formula, space group, functional, result
AlCo2InO6, "P4/mbm, No. 127", ML-HSE06, high-frequency relative permittivity 4.89
Ra3In2Ge2O10, Cc, ML-r2SCAN, high-frequency relative permittivity 3.71
F6NaTlZr, "P-31c, No. 163", ML-r2SCAN, high-frequency relative permittivity 2.26
BCsF4, "Cmcm, No. 63", ML-HSE06, high-frequency relative permittivity 1.86
hexagonal H3O3Pr, -, ML-r2SCAN, clamped-ion permittivity ε∞ computed with the r2SCAN functional 3.15
double perovskite Ca2CrMoO6, -, ML-HSE06, high-frequency relative permittivity 5.47
BiInSe3, "Cmc21, No. 36", ML-r2SCAN, clamped-ion permittivity ε∞ computed with the r2SCAN functional 10.2
Cu2HgSiTe4, "I-42m, No. 121", ML-HSEsol, high-frequency relative permittivity 10.9
B3BiNa4O32S8, "P-1, No. 2", ML-HSE06, high-frequency relative permittivity 2.44
Ac9Ca14CdO28Zn, "P-1, No. 2", ML-r2SCAN, high-frequency relative permittivity 4.59
CsF3Zn, "Pnma, No. 62", ML-r2SCAN, high-frequency relative permittivity 2.44
CaO4Te, "I41/a, No. 88", ML-r2SCAN, clamped-ion permittivity ε∞ computed with the r2SCAN functional 3.48
BaO5Si2, "Cmce, No. 64", ML-r2SCAN+U and HSE06, high-frequency relative permittivity 3.08
Mg2Mo3O16W3, "Cmc21, No. 36", ML-HSE06, high-frequency relative permittivity 5.80
O40Sn15Zn8Zr, "Cm, No. 8", ML-HSE06, high-frequency relative permittivity 3.76
GdO8Se2Tl, "P4mm, No. 99", ML-r2SCAN, high-frequency relative permittivity 3.24
NiSiF6, C2/m, ML-HSE06, high-frequency relative permittivity 2.11
Ca4LiAuO6, Cmcm, ML-r2SCAN, clamped-ion permittivity ε∞ computed with the r2SCAN functional 4.19
Br6RbTa, "F-43m, No. 216", ML-r2SCAN and r2SCAN+rVV10, high-frequency relative permittivity 3.82
As3GeLi4O13Ta, "Cmmm, No. 65", ML-r2SCAN, high-frequency relative permittivity 3.72
TiSi31C32, P-43m, ML-r2SCAN, clamped-ion permittivity ε∞ computed with the r2SCAN functional 6.83
InMnO8P2, "P-1, No. 2", ML-HSE06, high-frequency relative permittivity 3.23
GdO6Ta3, "P63/mcm, No. 193", ML-HSE06, high-frequency relative permittivity 7.49
CoMgO7P2, "P-1, No. 2", ML-r2SCAN+U and HSE06, high-frequency relative permittivity 2.80